Estimates from a network trained on simulations for real and hypothetical materials

[ML-DFT-r2SCAN] LaZr on amorphous HfSiO4 (remark: a learned potential made the glass; this method failed a lab check): effective workfunction Φ_eff = 3.7 eV
[ML-r²SCAN+rVV10] Fm-3m YSe(100) on Pnma BaCu2Se2(100) (remark: this method failed a lab check): work of separation = 1.5 J m⁻²
[ML-DFT-r2SCAN] ordered Hf0.5Zr0.5IrAs (Pm), at 300 K: isotope-pure lattice thermal conductivity (LTC) = 10 W/mK
[ML-DFT-HSE06] Na3Mg2NpSe6 (P21): predicted band gap E_g = 1.3 eV
[ML-DFT-r2SCAN] Nb3Mg7Ir (P63/mmc): intraband plasma frequency = 2.8 eV
[ML-DFT-r2SCAN] Zn0.71Y0.29O1.15 glass (remark: a learned potential made the glass): dielectric constant κ (static) = 15
[ML-DFT-r2SCAN] non-crystalline Nb0.6Al0.34P0.06 (remark: a learned potential made the glass; the modulus is about 15% above a fully relaxed glass's): E = 154 GPa
[ML-DFT-r2SCAN] FeCo2Pt2 (P21212): predicted band gap E_g = 0.0 eV